Estimates from a network trained on simulations for materials that may not exist (not calculations):

β-AlIn0.25Ga0.75O3/β-Al0.5In0.25Ga1.25O3, pseudomorphic on β-Ga2O3(010); an ML model of a dielectric-dependent hybrid + SOC (remark: this method failed a lab check); conduction band step from β-AlIn0.25Ga0.75O3 to β-Al0.5In0.25Ga1.25O3: -0.40 eV
AgNbO3/Ba0.5Sr0.5ZrO3, pseudomorphic on NdScO3(001); an ML model of a dielectric-dependent hybrid + SOC (remark: this method failed a lab check); conduction band step from AgNbO3 to Ba0.5Sr0.5ZrO3: 2.13 eV
β-Al1.5Ga0.5O3/β-Al1.25In0.5Ga0.25O3, pseudomorphic on β-Al0.75Ga1.25O3(010); an ML model of a dielectric-dependent hybrid + SOC (remark: this method failed a lab check); conduction band step from β-Al1.5Ga0.5O3 to β-Al1.25In0.5Ga0.25O3: -1.22 eV
β-Al0.25In0.25Ga1.5O3/β-Al1.5In0.25Ga0.25O3, pseudomorphic on β-In0.5Ga1.5O3(010); an ML model of a dielectric-dependent hybrid + SOC (remark: this method failed a lab check); conduction band step from β-Al0.25In0.25Ga1.5O3 to β-Al1.5In0.25Ga0.25O3: 0.89 eV
Ba0.5Pb0.5SnO3/SrZr0.75Hf0.25O3, pseudomorphic on NaNbO3(001); an ML model of a dielectric-dependent hybrid + SOC (remark: this method failed a lab check); conduction band step from Ba0.5Pb0.5SnO3 to SrZr0.75Hf0.25O3: 2.15 eV
CaSnO3/PbSnO3, pseudomorphic on YScO3(001); an ML model of a dielectric-dependent hybrid + SOC (remark: this method failed a lab check); conduction band step from CaSnO3 to PbSnO3: -0.48 eV
BaHf0.75Ti0.25O3/LaGa0.5Sc0.5O3, pseudomorphic on BaSn0.75Ge0.25O3(001); an ML model of a dielectric-dependent hybrid + SOC (remark: this method failed a lab check); conduction band step from BaHf0.75Ti0.25O3 to LaGa0.5Sc0.5O3: 2.12 eV
β-Al0.5In0.5GaO3/β-Al1.5Ga0.5O3 on β-AlIn0.25Ga0.75O3(010); an ML model of a dielectric-dependent hybrid + SOC (remark: this method failed a lab check); conduction band step from β-Al0.5In0.5GaO3 to β-Al1.5Ga0.5O3: 1.64 eV
K0.5Ag0.5Ta0.75Nb0.25O3/Ba0.5Sr0.5TiO3, pseudomorphic on PbSnO3(001); an ML model of a dielectric-dependent hybrid + SOC (remark: this method failed a lab check); conduction band step from K0.5Ag0.5Ta0.75Nb0.25O3 to Ba0.5Sr0.5TiO3: -0.02 eV
Ca0.5Pb0.5SnO3/BaTiO3, pseudomorphic on KNbO3(001); an ML model of a dielectric-dependent hybrid + SOC (remark: this method failed a lab check); conduction band step from Ca0.5Pb0.5SnO3 to BaTiO3: -0.73 eV
Na0.5Ag0.5TaO3/CaHfO3, pseudomorphic on BaTiO3(001); an ML model of a dielectric-dependent hybrid + SOC (remark: this method failed a lab check); conduction band step from Na0.5Ag0.5TaO3 to CaHfO3: 2.39 eV
β-Al0.75In0.5Ga0.75O3/β-AlGaO3 on β-Ga2O3(010); an ML model of a dielectric-dependent hybrid + SOC (remark: this method failed a lab check); conduction band step from β-Al0.75In0.5Ga0.75O3 to β-AlGaO3: 1.14 eV
β-Al0.25In0.25Ga1.5O3/β-Al0.75Ga1.25O3 on β-Al1.25In0.25Ga0.5O3(−201); an ML model of a dielectric-dependent hybrid + SOC (remark: this method failed a lab check); conduction band step from β-Al0.25In0.25Ga1.5O3 to β-Al0.75Ga1.25O3: 0.50 eV
β-Al1.25In0.5Ga0.25O3/β-Ga2O3, pseudomorphic on β-Al0.5Ga1.5O3(−201); an ML model of a dielectric-dependent hybrid + SOC (remark: this method failed a lab check); conduction band step from β-Al1.25In0.5Ga0.25O3 to β-Ga2O3: -0.57 eV
CaZr0.75Ti0.25O3/CaSnO3, pseudomorphic on LaAl0.75In0.25O3(001); an ML model of a dielectric-dependent hybrid + SOC (remark: this method failed a lab check); conduction band step from CaZr0.75Ti0.25O3 to CaSnO3: -0.37 eV
SrSnO3/BaZrO3, pseudomorphic on YInO3(001); an ML model of a dielectric-dependent hybrid + SOC (remark: this method failed a lab check); conduction band step from SrSnO3 to BaZrO3: 1.21 eV